Formula	Symmetry	Method	Imaginary part of the interband dielectric function at 0.75 eV
CaLa3Zn8	P-4m2	ML-r²SCAN	63